{"compound": "(130)-oriented LaAlO₃ surface", "space_group": "Imma, #74", "method": "ML-DFT-r2SCAN", "surface energy γ [J/m²]": 1.61}
{"compound": "(011̄)-oriented Cu₁₆RhSn₇Te₈In₁₆ surface", "space_group": "P1, #1", "method": "ML-r2SCAN+rVV10", "surface energy γ [J/m²]": 0.80}